ML estimates for materials that may not exist (not first-principles results)

Q: What does ML-r²SCAN+rVV10 give for ordered LiMg$_{0.5}$Zn$_{0.5}$Sb (#115)?
A: The energy of formation is -0.56 eV/atom.